Formula & Method & Remark & Result \\
\hline
KNbO3/SrSn0.75Hf0.25O3 heterostructure, (001) orientation, at the in-plane lattice constant of NdScO3 & an ML model of a dielectric-dependent hybrid + SOC & this method failed a lab check & CBO (SrHf0.25Sn0.75O3 − KNbO3) 1.89 eV \\
β-Al0.75In0.5Ga0.75O3/β-Al1.25In0.25Ga0.5O3 heterostructure, (010) orientation, at the in-plane lattice constant of β-Al0.75In0.25GaO3 & an ML model of a dielectric-dependent hybrid + SOC & this method failed a lab check & CBO (β-Al1.25In0.25Ga0.5O3 − β-Al0.75In0.5Ga0.75O3) 0.80 eV \\
Sr0.5Pb0.5Sn0.75Ti0.25O3/NaSb0.5Ta0.5O3 heterostructure, (001) orientation, at the in-plane lattice constant of Ca0.5Pb0.5ZrO3 & an ML model of a dielectric-dependent hybrid + SOC & this method failed a lab check & CBO (NaTa0.5Sb0.5O3 − Sr0.5Pb0.5Sn0.75Ti0.25O3) -0.32 eV \\
KTaO3/KTa0.25Sb0.75O3 on BaSnO3(001) & an ML model of a dielectric-dependent hybrid + SOC & this method failed a lab check & CBO (KTa0.25Sb0.75O3 − KTaO3) -1.31 eV \\
Pb0.5Sr0.5SnO3/Pb0.5Ba0.5SnO3 heterostructure, (001) orientation, at the in-plane lattice constant of SrHf0.25Ti0.75O3 & an ML model of a dielectric-dependent hybrid + SOC & this method failed a lab check & CBO (Ba0.5Pb0.5SnO3 − Sr0.5Pb0.5SnO3) -0.61 eV \\
KNb0.5Ta0.5O3/Pb0.5Sr0.5TiO3 heterostructure, (001) orientation, at the in-plane lattice constant of Sr0.5Pb0.5Zr0.75Ge0.25O3 & an ML model of a dielectric-dependent hybrid + SOC & this method failed a lab check & CBO (Sr0.5Pb0.5TiO3 − KTa0.5Nb0.5O3) 0.21 eV \\
CaTi0.75Hf0.25O3/SrSn0.25Hf0.75O3 heterostructure, (001) orientation, at the in-plane lattice constant of LaAl0.25Sc0.75O3 & an ML model of a dielectric-dependent hybrid + SOC & this method failed a lab check & CBO (SrHf0.75Sn0.25O3 − CaHf0.25Ti0.75O3) 2.23 eV \\
La0.5Y0.5Al0.25In0.75O3/LaY0.5Al0.5O3 heterostructure, (001) orientation, at the in-plane lattice constant of LaYO3 & an ML model of a dielectric-dependent hybrid + SOC & this method failed a lab check & CBO (LaAl0.5Y0.5O3 − La0.5Y0.5Al0.25In0.75O3) 1.54 eV \\
Ca0.5Ba0.5HfO3/KSb0.25Ta0.75O3 heterostructure, (001) orientation, at the in-plane lattice constant of Ba0.5Pb0.5SnO3 & an ML model of a dielectric-dependent hybrid + SOC & this method failed a lab check & CBO (KTa0.75Sb0.25O3 − Ba0.5Ca0.5HfO3) -1.98 eV \\
AgSbO3/Na0.5Ag0.5TaO3 on K0.5Na0.5NbO3(001) & an ML model of a dielectric-dependent hybrid + SOC & this method failed a lab check & CBO (Na0.5Ag0.5TaO3 − AgSbO3) 2.32 eV \\
KSb0.75Ta0.25O3/NaSb0.5Ta0.5O3 heterostructure, (001) orientation, at the in-plane lattice constant of SrTiO3 & an ML model of a dielectric-dependent hybrid + SOC & this method failed a lab check & CBO (NaTa0.5Sb0.5O3 − KTa0.25Sb0.75O3) 1.86 eV \\
β-Al0.25In0.25Ga1.5O3/β-Lu2O3 on β-AlGaO3(−201) & an ML model of a dielectric-dependent hybrid + SOC & this method failed a lab check & CBO (β-Lu2O3 − β-Al0.25In0.25Ga1.5O3) 1.74 eV \\
β-Al0.25In0.25Ga1.5O3/β-Ga1.25Al0.75O3 heterostructure, (−201) orientation, at the in-plane lattice constant of β-In0.25Ga1.75O3 & an ML model of a dielectric-dependent hybrid + SOC & this method failed a lab check & CBO (β-Al0.75Ga1.25O3 − β-Al0.25In0.25Ga1.5O3) 0.41 eV \\
LaLu0.75Y0.25O3/KTaO3 on SrSnO3(001) & an ML model of a dielectric-dependent hybrid + SOC & this method failed a lab check & CBO (KTaO3 − LaLu0.75Y0.25O3) -3.17 eV \\
PbTi0.25Hf0.75O3/LaScO3 heterostructure, (001) orientation, at the in-plane lattice constant of PbHf0.75Ti0.25O3 & an ML model of a dielectric-dependent hybrid + SOC & this method failed a lab check & CBO (LaScO3 − PbHf0.75Ti0.25O3) 1.98 eV \\
NaNb0.5Ta0.5O3/CaHfO3 heterostructure, (001) orientation, at the in-plane lattice constant of SrTiO3 & an ML model of a dielectric-dependent hybrid + SOC & this method failed a lab check & CBO (CaHfO3 − NaTa0.5Nb0.5O3) 2.74 eV \\